A machine-learned model estimated all of the following values to approximate the stated functional; they are not calculations or measurements. Some random noise has been added.

Here the segregation energy (energy change on moving the dopant from inside the semiconductor to its most stable interface site) for Bi on the Si sublattice at the SrSi/Si(110) interface (remark: an idealized interface) is given by ML-predicted r2SCAN as about -1.7 eV.
This section concerns Be on a host lattice site at the interface of Mg on SiGe(110) (remark: an idealized interface), whose segregation energy (minimum dopant energy over interface sites minus its energy within the semiconductor) in ML-predicted r2SCAN is -0.73 eV.
Question: For F at an interstitial site located at the Si(001)/amorphous Al2Mg2O5 boundary (remark: an idealized interface; a learned potential made the glass), what is the best-site segregation energy (interface minus semiconductor interior) in ML-predicted r2SCAN? Answer: about -2.0 eV.
The entry for a single Zr interstitial in the interfacial region of amorphous SrO/SiGe(001) (remark: an idealized interface; a learned potential made the glass) records the ML-predicted r2SCAN interface segregation energy (lowest-energy interface site minus semiconductor bulk site) as -3.54 eV.
For one Mg atom in place of a host Si atom at the junction of amorphous SrO and SiGe(001) (remark: an idealized interface; a learned potential made the glass), the ML-predicted r2SCAN segregation energy per dopant atom is -0.48 eV.
In the ML-predicted r2SCAN description of substitutional Te at an interface site in the Gd/SiGe(001) stack (remark: an idealized interface), the segregation energy (energy change on moving the dopant from inside the semiconductor to its most stable interface site) is about -3.96 eV.
